Estimates for ideal, clean interfaces

Q: What does estimated r2SCAN+rVV10 give for cubic C (110) with an InNbO4 (110) overlayer?
A: The work of interfacial separation is 1.36 J m⁻².

Task: estimate the estimated r2SCAN+rVV10 result for P4/mmm TiAlN2(001) [rock salt (100)] on P4/nmm PaAs2(001).
Answer: work of interfacial separation 1.65 J m⁻²

Q: What does estimated r2SCAN+rVV10 give for Au(111) on LaGaO3(120) (orthorhombic perovskite structure) (remark: this method failed a lab check: a work of adhesion's change between two substrates)?
A: The work of separation (WoS) is 0.87 J m⁻².

Task: estimate the estimated r2SCAN+rVV10 result for a Sc (0001) coating on α-cristobalite-structured SiO2 (101) (remark: this method failed a lab check: a work of adhesion's change between two substrates).
Answer: work of separation (WoS) 1.57 J m⁻²

Q: What does estimated r2SCAN+rVV10 give for Gd3NbO7 (010) with a NaH (100) overlayer?
A: The work of interfacial separation is 0.62 J m⁻².

Q: What does estimated r2SCAN+rVV10 give for I4/m Ti5Se4(100) on I4/mcm Mo2B(101)?
A: The work of interfacial separation is 2.45 J m⁻².

Q: What does estimated r2SCAN+rVV10 give for ScPd3 (110) with a Nb3B4 (001) overlayer?
A: The work of interfacial separation is 4.04 J m⁻².

Q: What does estimated r2SCAN+rVV10 give for ScSe (100) with an Al (110) overlayer?
A: The work of interfacial separation is 1.08 J m⁻².

Task: estimate the estimated r2SCAN+rVV10 result for IrSi (011) with a Pt2Ge3 (001) overlayer.
Answer: work of interfacial separation 2.94 J m⁻²

Q: What does estimated r2SCAN+rVV10 give for NbAu2 (10-10) with an Al (110) overlayer?
A: The work of interfacial separation is 3.86 J m⁻².

Task: estimate the estimated r2SCAN+rVV10 result for I4/mcm CoSn2(110) on P63/mmc Ti(10-11).
Answer: work of interfacial separation 3.42 J m⁻²

Q: What does estimated r2SCAN+rVV10 give for NiAl (111) with a Pt (111) overlayer?
A: The work of interfacial separation is 4.32 J m⁻².

Q: What does estimated r2SCAN+rVV10 give for PbZrO3 (100) with a Sc2Te3 (001) overlayer?
A: The work of interfacial separation is 0.66 J m⁻².

Q: What does estimated r2SCAN+rVV10 give for ZnCr2O4 (100) with a Cu3TaSe4 (100) overlayer?
A: The work of interfacial separation is 1.25 J m⁻².

Task: estimate the estimated r2SCAN+rVV10 result for Te2O5 (100) with a Cr3C (010) overlayer (remark: this method failed a lab check: work of separation).
Answer: work of interfacial separation 4.72 J m⁻²

Task: estimate the estimated r2SCAN+rVV10 result for RbDyS2 (10-11) with a MoB (001) overlayer (remark: this method failed a lab check: work of separation).
Answer: work of interfacial separation 0.93 J m⁻²

Task: estimate the estimated r2SCAN+rVV10 result for I-4 Zr3Te(110) on Pm-3m ZrRu(110).
Answer: work of interfacial separation 3.63 J m⁻²

Q: What does estimated r2SCAN+rVV10 give for RbTmO2 (10-14) with a Ru5Si3 (100) overlayer (remark: this method failed a lab check: work of separation)?
A: The work of interfacial separation is 1.55 J m⁻².

Q: What does estimated r2SCAN+rVV10 give for TaAs (001) with a Nb5Si3 (110) overlayer?
A: The work of interfacial separation is 5.25 J m⁻².

Task: estimate the estimated r2SCAN+rVV10 result for Sr2ZnN2 (001) with a La2O2S (01-11) overlayer.
Answer: work of interfacial separation 0.86 J m⁻²

Q: What does estimated r2SCAN+rVV10 give for P63/mmc PdTe(10-11) on P63/mmc Zr2N2S(0001) (remark: this method failed a lab check: work of separation)?
A: The work of interfacial separation is 0.73 J m⁻².

Task: estimate the estimated r2SCAN+rVV10 result for CrSBr (001) with a TaO2 (100) overlayer (remark: this method failed a lab check: work of separation).
Answer: work of interfacial separation 0.35 J m⁻²

Q: What does estimated r2SCAN+rVV10 give for P42/mnm IrO2(100) on P4/mmm FePt(001)?
A: The work of interfacial separation is 3.77 J m⁻².

Q: What does estimated r2SCAN+rVV10 give for C2/m NbSb2(20-1) on Pnma ThSe2(101) (remark: this method failed a lab check: work of separation)?
A: The work of interfacial separation is 0.45 J m⁻².